ML-DFT (r2SCAN) predicts that amorphous SiO2/HfO2 with an oxide layer of 75% Ho and 25% Be (remark: a learned potential made the glass; this method failed a lab check; the HfO2 is largely crystalline) has a Vt shift of -0.28 V. ML-DFT (r2SCAN) predicts that an amorphous SiO2–HfO2 dielectric stack incorporating a layer of Ag–W–O with cation fractions of 50% Ag and 50% W (remark: a learned potential made the glass; this method failed a lab check; the HfO2 is largely crystalline) has a Vt shift of -0.68 V.